Estimated by a model fitted to DFT

## hexagonal La2O3 in P-3m1, complex of the N_O substitutional defect and N occupying one O site at nearest-neighbour separation
surrogate HSE06 results
remark: shallow levels aren't counted
transition level above valence band (+4/+3): 1.97 eV

## cubic Sc2O3, Li on Sc's site next to Ta on Sc's site
ML-predicted HSE06 results
binding energy (positive if they attract) (Li_Sc(-1) + Ta_Sc(+2) → Li_Sc–Ta_Sc(+1)): 0.81 eV

## low quartz (SiO2), Br_O-C_Si pair
estimated HSE06 results
remark: shallow levels aren't counted
ε(+1/-1) above the valence band maximum: 5.44 eV

## α-Al2O3, nearest-neighbour pair of the Si_Al substitutional defect and a single Fe interstitial
ML-HSE06 results
binding energy (positive if they attract) (Si_Al(+1) + Fe_i(+2) → Si_Al–Fe_i(+3)): -0.65 eV

## ZrSiO4 in I41/amd, substitutional Br on the O site adjacent to one Sc atom in place of a host Si atom
surrogate HSE06 results
binding energy (positive if they attract) (Br_O(-1) + Sc_Si(-1) → Br_O–Sc_Si(-2)): 0.09 eV

## zinc-blende InP, nearest-neighbour configuration of one H atom in an interstitial position and Ag at a site normally held by In
surrogate HSE06 results
reaction energy gain for Ag_In(-1) + H_i(+1) → Ag_In–H_i(0): 0.99 eV

## tetragonal SrTiO3, complex of an extra K atom between lattice sites and the Si-on-O substitution at nearest-neighbour separation
ML-HSE06 results
reaction energy gain for Si_O(-2) + K_i(+1) → Si_O–K_i(-1): 0.15 eV

## zinc-blende AlAs in F-43m, nearest-neighbour configuration of Nb at a site normally held by Al and the W_Al substitutional defect
surrogate HSE06 results
energy released by the reaction Nb_Al(+1) + W_Al(+1) → Nb_Al–W_Al(+2): 0.04 eV

## rhombohedral LaAlO3, Sc substituting for La as a nearest neighbour of the N_O substitutional defect
surrogate HSE06 results
fixed-charge binding energy for N_O(0) + Sc_La(0) → N_O–Sc_La(0): 0.17 eV

## monoclinic HfO2, substitutional tantalum on the hafnium sublattice paired with an extra, interstitial copper atom
surrogate HSE06 results
remark: shallow levels aren't counted
energy of the -1/-2 transition above the valence band top: 5.43 eV

## beta-Si3N4 in P63/m, Zn on Si's site next to Zn on Si's site
estimated HSE06 results
remark: shallow levels aren't counted
0/-1 charge-state transition energy above the VBM: 0.76 eV

## SnO2, C interstitial with charge 0, rutile
ML-r2SCAN results
rate-limiting migration barrier: 1.68 eV